## IrRuSi<sub>4</sub> [Cm]
ML-r2SCAN meta-GGA results
predicted band gap: 0.0 eV

## S<sub>10</sub>SnZn<sub>9</sub> [Imm2]
ML-r²SCAN+rVV10 results
mean linear thermal expansion at 300 K: 8 ppm/K

## Mg2C3 [Pnnm], Al on C's site, in the growth that favours it most
ML-r²SCAN with HSE06 band edges results
remark: further charges may be stable
formation energy with Fermi level in mid gap: 4.1 eV

## a-Ti–H (69 at.% Ti and 31 at.% H, density 1.638 g/cm³)
ML-r²SCAN+rVV10 results
remark: a learned potential made the glass
Young's modulus: 88 GPa